Au(001) deposited on Mg-terminated cubic perovskite-structured KMgF₃(001) was studied in ML-r2SCAN+rVV10 (remark: this method failed a lab check), where its ideal work of separation (W_sep) equals 0.50 J/m².
Ir(111) deposited on Zr-terminated 211 MAX-structured Zr₂SnC(0001) was studied in ML-r2SCAN+rVV10 (remark: this method failed a lab check), where its ideal work of separation (W_sep) equals 5.80 J/m².
NiAl(110) deposited on B-type pentoxide-structured Ta₂O₅(111) was studied in ML-r2SCAN+rVV10 (remark: this method failed a lab check), where its ideal work of separation (W_sep) equals 0.91 J/m².
In(101) deposited on C40-structured VSi₂(112̄1) was studied in ML-r2SCAN+rVV10 (remark: this method failed a lab check), where its ideal work of separation (W_sep) equals 1.61 J/m².